Crystal	Space group	Case	Method	Remark	Result
glassy Ga0.07Ge0.05Sb0.12Se0.76	-	-	ML-r²SCAN+D3	a learned potential made the glass	formation energy -0.1 eV atom⁻¹
GdSeF	No. 129	-	ML-r2SCAN meta-GGA	-	electron effective mass m* 0.4 m₀
Mn2Be6Ga3Co2Ag3S16	Cm	-	ML-r2SCAN meta-GGA	-	ε(0) 9
Ru2LaSiC	No. 63	-	ML-r2SCAN meta-GGA	-	G 76 GPa
Pd2V4C3	No. 166	-	ML-r2SCAN meta-GGA	-	predicted band gap 0.0 eV
Sr3AlZrTaO9	P3m1	-	ML-r²SCAN+rVV10	-	electron effective mass m* 0.9 m₀
AlSnO4B	No. 62	-	ML-r²SCAN+D4	-	ε(0) 11
HfS2 monolayer/TiSe2	-	-	ML-r²SCAN+rVV10	-	unrelaxed interfacial cleavage energy 0.3 J m⁻²
CaZrO3/AgTaO3 interface (substrate: PbSnO3(001))	-	-	an ML model of a dielectric-dependent hybrid with spin–orbit coupling	this method failed a lab check	valence band offset ΔEv (positive if lower in AgTaO3) -1.1 eV
Te7H7ClO4	P-1	-	ML-r²SCAN+rVV10	-	G 8 GPa
In4SiTe4	No. 217	-	ML-r²SCAN+rVV10	-	bulk modulus B 27 GPa
ordered SiTe1.5S0.5	No. 8	-	ML-r²SCAN and r²SCAN+rVV10	-	ε∞ 6.0
amorphous Ca56Cu21Ta23	-	-	ML-r2SCAN meta-GGA	a learned potential made the glass	density 4.2 g/cm3
cesium metagermanate	No. 14	-	ML-HSE06 hybrid DFT	-	ε∞ 2.8
GaNbSbO5	P21/c	Ga vacancy, in the growth that favours it most	ML-r²SCAN with HSE06 band edges	further charges may be stable	E_form (EF at midgap) 1.3 eV
LiPd2Zn4Al	P4/mmm	(112) surface	ML-DFT (PBEsol)	-	surface energy σ 1.2 J m⁻²
W2TaB	No. 141	-	ML-r2SCAN meta-GGA	-	G 180 GPa
Lu7Sc6	C2/m	-	ML-r2SCAN meta-GGA	-	G 34 GPa
CoZrHfSi2	No. 12	-	ML-r2SCAN meta-GGA	-	bulk modulus B 167 GPa
MnCsO2(110) surface	No. 2	from the bulk band edges	ML-r²SCAN+U	-	E_vac − E_VBM 2.4 eV
BeZr deposited on amorphous SiO2	-	-	ML-r2SCAN meta-GGA	a learned potential made the glass; this method failed a lab check	effective metal work function 3.6 eV
interface between CuGa2 and AlGaN2(10-10)	-	-	ML-r2SCAN meta-GGA	-	interfacial energy σ 1.3 J m⁻²
glassy TiAlOxNy (Ti:Al = 69:31, O:N = 82:18)	-	-	ML-r²SCAN with HSE06's shift	a learned potential made the glass; this method failed a lab check	predicted Tauc bandgap Eg 3.5 eV
Al2CuTlO4	No. 187	-	ML-r2SCAN meta-GGA	-	ε∞ 6.0
Mg2Ni3TeMo2O14	No. 146	-	ML-PBEsol+U	without LO-TO splitting	top zone-centre optical mode 861 1/cm
Sn2MgAg2I8	No. 5	-	ML-r²SCAN+rVV10	-	G 7 GPa
amorphous Zr53Bi36Al11 oxide	-	-	ML-r2SCAN meta-GGA	a learned potential made the glass	static relative permittivity εr 24
glassy YLaOxNy (Y:La = 96:4, O:N = 18:82)	-	-	ML-r²SCAN with HSE06's shift	a learned potential made the glass; this method failed a lab check	predicted Tauc bandgap Eg 2.6 eV
Pm-3m LaAlO3(110) on I-42d CuInS2(101)	-	-	ML-r²SCAN+rVV10 with HSE06 band edges	-	valence band offset ΔEv (positive if lower in CuInS2) -2.4 eV
FeGa3Co4	No. 139	-	ML-r2SCAN meta-GGA	-	G 94 GPa
TlAgO5Se	No. 15	T/K = 300	ML-r2SCAN meta-GGA	-	isotopically pure lattice thermal conductivity 1.0 W/m-K
zirconium diphosphide	No. 62	Zr and P on each other's sites, charge: 0	ML-r2SCAN meta-GGA	-	close anti-site pair energy 3.6 eV